Predictions of a model fitted to DFT for materials that may not exist (not calculations)

Crystal	Symmetry	Functional	Effective hole mass [m_0]
Mg2In2S5	R3m	ML-r2SCAN+rVV10	1.8